| Crystal | Symmetry | Case | Functional | Close anti-site pair energy [eV] |
|---|---|---|---|---|
| Y₅As₄Te | Immm | (As_Te + Te_As) defect complex, charge: 0 | ML-DFT (r2SCAN) | -0.13 |
| In32CP31 | P-43m | C and P on each other's sites, charge: 0 | ML-DFT (r2SCAN) | 2.22 |